These calculated values have been blurred a little, so none is exact.

With approximate r²SCAN, the grain boundary segregation energy for the lowest-energy site for Hg in Mo at 650 K is -1.47 eV.
Within approximate r²SCAN, the ΔE relative to the closest pair (lowest found, q = +3, d = 4.21 Å) for the vacancy–F complex (VO–FO) in MgO comes to about -0.1 eV.
If you need the hole barrier from PdSe2 into MoS2 for a vertical MoS2/PdSe2 heterostructure of monolayers (remark: this method failed a lab check: barrier for holes), approximate r2SCAN+rVV10 with HSE06 band edges gives 0.24 eV.
The table lists the approximate r²SCAN (0 1 0) in-plane migration barrier (upper bound) for Ar migration by the interstitial mechanism in HfO2 (Pca21, polar orthorhombic, charge 0) as 2.57 eV.
For monoclinic Pb2O3 (100) on top of orthorhombic YScO3 (001), we find the approximate r2SCAN+rVV10 work of separation per unit area to be 1.20 J/m².
For C_Si at the a-Ti0.50Si0.50/Si contact (sample 14, plane 2, site 4, neighbours: 3 Ti, 3 Si), the change in electron Schottky barrier height at the approximate r2SCAN (Ansatz, unrelaxed) level of theory is about 0.0 eV.
The approximate r²SCAN functional places the average segregation energy per defect for a Σ9(114) grain boundary in Mo, second form, with its roomy atom taken out and its tight atom taken out at -3.21 eV.
Note on the S–N complex (SGe–NGe) in Ge: Eb (neutral pair from neutral constituents, isolated defects minus complex) with approximate HSE is about 2.83 eV.
Property: interfacial segregation energy relative to bulk GaN; system: Ga- or In-site Al at the In0.25Ga0.75N-on-GaN(0001) interface (0.71×10¹⁴ per cm²); approximate r²SCAN value: -0.08 eV.
The approximate HSE06 + SOC result for the electron barrier from GaAs0.4375Sb0.5625 into In0.625Ga0.375As of the GaSb0.5625As0.4375–Ga0.375In0.625As heterointerface (substrate: InP(110)) is -0.80 eV.
